Rough figures, taken from calculations and perturbed at random.

With the approximate PBE0 functional, the E_b ((C_Al–Si_Al) (q = 0) formed from C_Al (q = -1) + Si_Al (q = +1), positive means attraction) for C_Al–Si_Al in α-alumina works out to 1.17 eV.
The E_b (E_F = E_v + E_g/2, positive means attraction) obtained with approximate HSE for F_O–Sb_Sn in rutile tin dioxide (P42/mnm, no. 136) is about -0.3 eV.
Applied to As on N's site next to a vacancy of N in wurtzite GaN (P63mc), approximate HSE gives the E_b ((As_N–V_N) (q = -1) formed from As_N (q = 0) + V_N (q = -1), positive means attraction) as 1.3 eV.
With the approximate HSE functional, the E_b (E_F = E_v + E_g/2, positive means attraction) for O_N–H_i in wurtzite gallium nitride works out to about -0.26 eV.
Here the E_b ((N_O–V_O) (q = +2) formed from N_O (q = 0) + V_O (q = +2), positive means attraction) for N_O–V_O in rutile germanium dioxide (P42/mnm, no. 136) is given by approximate r²SCAN as about 1.08 eV.
Estimated E_b ((Mg_Zn–V_O) (q = 0) formed from Mg_Zn (q = 0) + V_O (q = 0), positive means attraction) for Mg_Zn–V_O in InGaZnO4 (IGZO) (P2/m, no. 10, an ordered alloy) (approximate r²SCAN): -1.0 eV.
In this work, the E_b ((Mg_Hf–H_i) (q = +1) formed from Mg_Hf (q = 0) + H_i (q = +1), positive means attraction) for Mg_Hf–H_i in baddeleyite-type hafnium oxide (remark: the host may rearrange around Mg_Hf–H_i(+1)) at the approximate HSE level is 0.19 eV.
